To the reader: each result here is what a machine-learned model estimates the named functional would give, not a calculation or measurement. Some random noise has been added.

Question: For an interface between Pt3Ga and Si(001) containing interstitial Cu (remark: an idealized interface), what is the energy of segregation (dopant at the optimal interface site minus dopant in the semiconductor) in surrogate r2SCAN? Answer: about -2.0 eV.
When S on the O sublattice with the Cu_i defect as its nearest neighbour in ZrSiO4 (I41/amd) is treated with surrogate HSE06, the binding energy (energy released when two neutral defects form a neutral pair) is 0.3 eV.
In the case of one Ru atom in an interstitial position immediately neighbouring the Mo interstitial in silicon, the pair binding energy (neutral charge states, negative if unbound) from surrogate HSE06 is 1.1 eV.
In this work, the neutral-state binding energy for interstitial Nb as a nearest neighbour of a single Sc interstitial in wurtzite AlN at the surrogate HSE06 level is 1.5 eV.
The surrogate HSE06 value of the binding energy (energy released when two neutral defects form a neutral pair) for Sb on the O sublattice and substitutional Ag on the Ce site on neighbouring sites in CeO2 is 3.9 eV.
Note that the surrogate r2SCAN segregation energy (best interface site versus semiconductor bulk, negative values favour pile-up) for Se on the Si sublattice where SrSi meets SiGe(110) (remark: an idealized interface) is -3.1 eV.
The surrogate r2SCAN functional places the segregation energy (dopant energy at the best interface site minus that inside the semiconductor) for an interstitial O atom at the interface that Si(001) forms with YGe (remark: an idealized interface) at about -1.8 eV.
The surrogate r2SCAN functional places the segregation energy (best interface site versus semiconductor bulk, negative values favour pile-up) for a single B atom replacing Ge at the Ge(110) face beneath a layer of ErSi (CrB type) (remark: an idealized interface) at -0.48 eV.
According to surrogate HSE06, the pair binding energy for Co at a site normally held by Hf next to H occupying one O site in monoclinic HfO2 (remark: all defects neutral) equals about 1.2 eV.
The surrogate HSE06 functional places the binding energy (separated minus paired, all defects neutral) for N substituting for Si and Hf on the Si sublattice side by side in silicon at 2.1 eV.
The predicted relaxed film-substrate work of separation for Sn(100)/zircon-type ZrSiO4(100) with 10.1 atoms/nm² of B between film and substrate (remark: not checked against measurements), using surrogate r2SCAN, is 0.41 J/m².
The surrogate r2SCAN+rVV10 data give the relaxed work of separation for a layer of Ag(111) on a substrate of orthorhombic perovskite-type LaInO3(010) with S at a coverage of 2/3 ML sandwiched between them (remark: this method failed a lab check: a work of adhesion's change between two substrates) as 0.8 J/m2.
